# Machine-learning estimates (not simulated directly)

Cu2CdGeTeS3 in Cm
functional: ML-DFT (r2SCAN)
formation energy: -0.4 eV/atom

CuPN2(101)/Si2N2O(110)
functional: ML-r2SCAN+rVV10 with HSE06 band edges
band offset VBM(film) − VBM(substrate): 1.2 eV

Mn3Ti(PSe4)6 in R3
functional: ML-hybrid DFT (HSE06)
predicted bandgap energy: 0.0 eV

ordered Al2Ge0.5Si0.5Te in I-42m
functional: ML-r2SCAN+rVV10
modulus of rigidity (G): 33 GPa

CaZnHg2Te4 in P2_1, hydrogen interstitial defect
functional: ML-hybrid DFT (HSE06)
remark: further charges may be stable
transition level ε(+/0) measured from the VBM: 1.2 eV

Ni5Ge3(001) with an InSb(100) overlayer
functional: ML-r2SCAN+rVV10
remark: this method failed a lab check
W_sep: 2.1 J/m^2

LaSc4N4 in I4/m
functional: ML-DFT (PBEsol)
modulus of rigidity (G): 101 GPa

non-crystalline 86.7HfO2-11.2ZrO2-2B2O3 (mol%)
functional: ML-r2SCAN+rVV10
remark: a learned potential made the glass
E-modulus: 148 GPa

Co2P2O7 in C2/c, (10-1) surface
functional: ML-r2SCAN+U
ionisation energy: 6.9 eV

Al0.6Si0.4O0.38N0.88/InAs interface
functional: ML-r2SCAN with hybrid band edges
remark: a learned potential made the glass; this method failed a lab check
conduction-edge offset (barrier for electrons): 3.2 eV

Mg15Ti4Fe3O36 in Cm
functional: ML-r2SCAN+U
compression modulus: 137 GPa

Y3Ge4(001)/Ba3Nb2O8(0001) stack
functional: ML-r2SCAN+rVV10 with HSE06 band edges
remark: this method failed a lab check
electron barrier height: 0.8 eV

ordered LaMgIn1.5Ga0.5Co in P-3m1
functional: ML-DFT (r2SCAN)
compression modulus: 61 GPa

TiCu3 in P4/nmm
functional: ML-r2SCAN, quasi-harmonic to first order
mean linear thermal expansion coefficient at 300 K from r2SCAN: 13 10⁻⁶/K

ordered Rb0.5Li0.5HgCl3 in R-3, (21-31) facet
functional: ML-r2SCAN+rVV10
surface formation energy: 0.2 J/m^2

ZnAl2O4(100) with a NiGe(101) overlayer
functional: ML-r2SCAN+rVV10
remark: this method failed a lab check
W_sep: 1.8 J/m^2